Estimated by a model fitted to DFT

We ran estimated r2SCAN+rVV10 on La (111)/Mo-terminated SrMoO3 (001) (cubic perovskite type) (remark: this method has passed no lab check, and failed one on pairs that react) and found that its work of interfacial separation per unit area is 2.63 J m-2.